ML estimates

| crystal | symmetry | method | sunlight absorbed by an opaque piece [%] |
|---|---|---|---|
| GaSn$_{7}$Li$_{2}$ | P$\bar{4}$m2 | ML-DFT-r2SCAN | 43.5 |
| Rh$_{2}$MoTe | Amm2 | ML-DFT-r2SCAN | 42.3 |